Machine-learning estimates, not calculations

[ML-estimated r2SCAN+rVV10] PbSe (100)/Ag2SiO3 (001): interfacial work of separation = 1.21 J/m^2
[ML-estimated r2SCAN+rVV10] TiSi (210)/CaCrO4 (110) (remark: this method failed a lab check: work of separation): interfacial work of separation = 1.13 J/m^2